Output of a DFT surrogate for real and hypothetical materials (not first-principles results):

ML-r2SCAN predicts that an amorphous SiO₂–HfO₂ dielectric stack incorporating a layer of Cs–B–O with cation fractions of 75% Cs and 25% B (remark: a learned potential made the glass; this method failed a lab check; the HfO2 is largely crystalline) has a threshold voltage shift ΔV_th of -1.953 V.
ML-r2SCAN predicts that the amorphous SiO₂/HfO₂ interface with 3.6×10¹⁴ cations per cm² (50% Gd, 50% Yb) added as an oxide layer (remark: a learned potential made the glass; this method failed a lab check; the HfO2 is largely crystalline) has a threshold voltage shift ΔV_th of -0.374 V.